Surrogate-model predictions

* wurtzite GaN, complex of the Li_i defect and O substituting for N at nearest-neighbour separation: estimated HSE06 charge-conserving binding energy for O_N(+1) + Li_i(+1) + 2 e⁻ → O_N–Li_i(0) -0.33 eV
* bulk hexagonal BN, Hf substituting for B paired with N substituting for B: surrogate HSE06 binding energy at E_F = mid-gap 1.2 eV
* rutile SnO2, Al_Sn-Ca_Sn pair: estimated HSE06 binding energy (positive if they attract) (Fermi level at mid-gap) 0.1 eV
* wurtzite AlN, substitutional O on the N site as a nearest neighbour of Na at a site normally held by Al: estimated HSE06 binding energy (positive if they attract) (Na_Al(0) + O_N(+1) → Na_Al–O_N(+1)) 1.21 eV